A fitted model's guesses for real and hypothetical materials (not first-principles results):

Calculations on W4Rb2O13 (#14) with ML-r2SCAN+rVV10 yield a bulk modulus B_0 of 54 GPa.
Calculations on the point defect Re_{W} in ordered W0.875Mo0.125S2 (#187) (in the growth that favours it most) with ML-r2SCAN+rVV10 with HSE06 band edges (remark: further charges may be stable) yield a defect formation enthalpy with the Fermi energy at midgap of 0.8 eV.
With ML-HSE06, we obtain for ZnLi6Br8 (#225) an estimated VBM–CBM gap of 4.8 eV.
With ML-r2SCAN+rVV10 with HSE06 band edges, we obtain for the barium sulfate (001)/chromium(110) interface an E_c − E_F at the interface of 3.3 eV.
Calculations on amorphous B42La35Pt23 oxide with ML-r2SCAN+rVV10 (remark: a learned potential made the glass) yield a density ρ of 5.6 g/cm³.
With ML-r2SCAN, we obtain for a (110)-oriented surface of Al8Zn3Y3 (#71) a surface energy σ of 1.2 J/m^2.
Calculations on TiLi2MgS4 (#121) with ML-r2SCAN (remark: without LO-TO splitting) yield a highest Γ-point phonon frequency of 430 1/cm.
Calculations on Ag3In2S5Cl12F18 (#164) with ML-r2SCAN yield an estimated VBM–CBM gap of 0.0 eV.
Calculations on the point defect Sr_{Ca} in ordered Ba0.5Sr1.5CaWO6 (#33) with ML-r2SCAN with HSE06 band edges (remark: further charges may be stable) yield a transition level ε(+/0) measured from the VBM of 1.0 eV.
With ML-r2SCAN, we obtain for amorphous La59P25Hf16 oxide (remark: a learned potential made the glass) a static dielectric constant ε_0 of 18.
With ML-r2SCAN+rVV10, we obtain for the O–Se exchange defect in Pb2SeO (#160) (charge: 0) a swap energy ΔE_swap for two nearby atoms of 1.4 eV.
Calculations on Cmc2_1 Gd3GaO6(110) grown on P6_3/mmc molybdenum disulfide (0001) with ML-r2SCAN+rVV10 with HSE06 band edges (remark: 4f levels left out) yield a band offset VBM(Gd3GaO6) − VBM(MoS2) of -0.6 eV.